Estimates, from a fitted model

compound | ML-estimated formation enthalpy [eV/atom]
Yb4Cr4Ni2C7 -0.34
PO3 -2.06
SrK4Ge3O9 -2.23
CrH2 (chromium dihydride) -0.05
Mn2Ru -0.10
Ti2MnCuO6 -2.58
LaZn3I9 -1.00
La9PrSbTe13 -1.75
Ca0.03FHMg0.97 (P42/mnm) -2.14
Er4Al23Pt6 -0.73
Bi4Nd3 (I-43d) -0.98
BiSe0.91S0.09I -0.36
MgMn2 0.00
Rb2Zn3Fe2Cl12 -1.56
EuTlO3 -2.17
C4O4N2TeBr2 (C2/c) -0.39
Ca2MoO4 -2.83
Sr2CaPdO2F4 -3.22
Sm6Fe4P4S3O20 -2.82
RbInBr4 -1.40
MnBi2O4 -1.50
CsCuBr4 -1.01
La0.81Y0.19H3 -0.61
Mn17Te15 -0.53